{"compound": "amorphous tellurium silicon hafnium oxide (Te0.64Si0.31Hf0.05O2)", "method": "ML-DFT-r2SCAN", "remark": "a learned potential made the glass", "static dielectric constant ε_0": 14}
{"compound": "a-BTiAlOx (B:Ti:Al = 66:21:13)", "method": "ML-DFT-r2SCAN", "remark": "a learned potential made the glass", "static dielectric constant ε_0": 6.4}
{"compound": "amorphous C65Ge35 oxynitride with 47% N", "method": "ML-DFT-r2SCAN", "remark": "a learned potential made the glass", "static dielectric constant ε_0": 7.1}
{"compound": "amorphous Ge49Fe35W16 oxide", "method": "ML-DFT-r2SCAN", "remark": "a learned potential made the glass", "static dielectric constant ε_0": 8}
{"compound": "amorphous Zn51Ta30As19 oxide", "method": "ML-DFT-r2SCAN", "remark": "a learned potential made the glass", "static dielectric constant ε_0": 14}
{"compound": "a-ZnGaInSnOx (Zn:Ga:In:Sn = 45:24:16:15)", "method": "ML-DFT-r2SCAN", "remark": "a learned potential made the glass", "static dielectric constant ε_0": 14}
{"compound": "amorphous Al48B29Si14La9 oxide", "method": "ML-DFT-r2SCAN", "remark": "a learned potential made the glass", "static dielectric constant ε_0": 8}
{"compound": "a-BSrTaOx (B:Sr:Ta = 75:13:12)", "method": "ML-DFT-r2SCAN", "remark": "a learned potential made the glass", "static dielectric constant ε_0": 6.7}
{"compound": "a-Si-Mg-O-N (cation ratio Si:Mg = 56:44, N/(N+O) = 0.49)", "method": "ML-DFT-r2SCAN", "remark": "a learned potential made the glass", "static dielectric constant ε_0": 9}
{"compound": "amorphous Zr73W27 oxide", "method": "ML-DFT-r2SCAN", "remark": "a learned potential made the glass", "static dielectric constant ε_0": 19}
{"compound": "a-SnSiWOx (Sn:Si:W = 53:25:22)", "method": "ML-DFT-r2SCAN", "remark": "a learned potential made the glass", "static dielectric constant ε_0": 10}
{"compound": "amorphous gallium silicon oxide (Si/(Ga+Si) = 0.23)", "method": "ML-DFT-r2SCAN", "remark": "a learned potential made the glass", "static dielectric constant ε_0": 9}
{"compound": "a-Al-Hf-O-N (cation ratio Al:Hf = 72:28, N/(N+O) = 0.26)", "method": "ML-DFT-r2SCAN", "remark": "a learned potential made the glass", "static dielectric constant ε_0": 13}
{"compound": "amorphous Zr37Se31Bi19Y13 oxide", "method": "ML-DFT-r2SCAN", "remark": "a learned potential made the glass", "static dielectric constant ε_0": 17}
{"compound": "a-TeZnGeOx (Te:Zn:Ge = 58:35:7)", "method": "ML-DFT-r2SCAN", "remark": "a learned potential made the glass", "static dielectric constant ε_0": 16}
{"compound": "amorphous As48Sb3S40Se9", "method": "ML-DFT-r2SCAN", "remark": "a learned potential made the glass", "static dielectric constant ε_0": 11}
{"compound": "a-Ge–Te–Se (11 at.% Ge, 5 at.% Te and 84 at.% Se)", "method": "ML-DFT-r2SCAN", "remark": "a learned potential made the glass", "static dielectric constant ε_0": 9}
{"compound": "a-Hf-Si-O-N (cation ratio Hf:Si = 83:17, N/(N+O) = 0.43)", "method": "ML-DFT-r2SCAN", "remark": "a learned potential made the glass", "static dielectric constant ε_0": 21}
{"compound": "amorphous Zn48W28In24 oxide", "method": "ML-DFT-r2SCAN", "remark": "a learned potential made the glass", "static dielectric constant ε_0": 14}
{"compound": "a-Nb-B-O-N (cation ratio Nb:B = 88:12, N/(N+O) = 0.29)", "method": "ML-DFT-r2SCAN", "remark": "a learned potential made the glass", "static dielectric constant ε_0": 26}
{"compound": "a-Si-Mg-O-N (cation ratio Si:Mg = 86:14, N/(N+O) = 0.4)", "method": "ML-DFT-r2SCAN", "remark": "a learned potential made the glass", "static dielectric constant ε_0": 6.6}
{"compound": "a-Zr-Al-O-N (cation ratio Zr:Al = 92:8, N/(N+O) = 0.08)", "method": "ML-DFT-r2SCAN", "remark": "a learned potential made the glass", "static dielectric constant ε_0": 24}
{"compound": "a-Ca–Ge–Si–As (36 at.% Ca, 30 at.% Ge, 22 at.% Si and 12 at.% As)", "method": "ML-DFT-r2SCAN", "remark": "a learned potential made the glass", "static dielectric constant ε_0": 17}
{"compound": "Mg–W–C amorphous alloy (49 at.% Mg, 25 at.% W and 26 at.% C, density 2.555 g/cm³)", "method": "ML-DFT-r2SCAN", "remark": "a learned potential made the glass", "static dielectric constant ε_0": 15}